Learned estimates of DFT results for real and hypothetical materials

When Mg2Y on O-terminated diamond(001) is calculated with ML-r2SCAN with HSE06 band edges (remark: this method failed a lab check), the electron injection barrier is 3.98 eV.
We ran ML-r²SCAN on trigonal ScAl2F9 (#164) (remark: without LO-TO splitting) and found that its highest Γ-point phonon frequency is 727 cm^-1.
We ran ML-r²SCAN on hexagonal CaSnSi3Te9 (#188) (at T = 300 K) and found that its isotopically pure lattice thermal conductivity is 0.63 W m-1 K-1.
We ran ML-r2SCAN with HSE06 band edges on the V_N defect in cubic aluminium nitride (#216) (remark: further charges may be stable) and found that its acceptor ionization energy (−/0) is 4.55 eV.
We ran ML-r2SCAN+rVV10 on tetragonal ScIn3Se6 (#141) and found that its estimated band gap Eg is 0.71 eV.
We ran ML-HSE06 + SOC on Si0.625Ge0.25Sn0.125/Si0.03125Ge0.96875 on Si0.21875Ge0.78125(001) (remark: this method failed a lab check) and found that its VBO (Si0.625Ge0.25Sn0.125 relative to Si0.03125Ge0.96875) is -0.31 eV.
We ran ML-r²SCAN on orthorhombic Ir2Si3 (#29) and found that its Drude plasma energy ħΩ_p is 3.09 eV.
When hexagonal Y2Fe5Ni3Si2 (10-10) (#183) is calculated with ML-r²SCAN, the surface energy is 2.00 J/m².
We ran ML-HSE06 on Ta on Be's site in Cu2BeSiSe4 (I-42m) (remark: further charges may be stable) and found that its (0/+) thermodynamic transition level above the valence band edge is 0.82 eV.
When tetragonal ZnF2(100)/hexagonal WSe2(0001) is calculated with ML-r2SCAN+rVV10 (remark: this method failed a lab check), the work of separation is 0.24 J/m².
When Ti2AlC on β-Ga2O3(001) is calculated with ML-r2SCAN with HSE06 band edges (remark: this method failed a lab check), the electron injection barrier is -0.17 eV.
We ran ML-r²SCAN on amorphous Ge54Nb20La14Si12 oxide (remark: a learned potential made the glass) and found that its low-frequency dielectric constant is 10.4.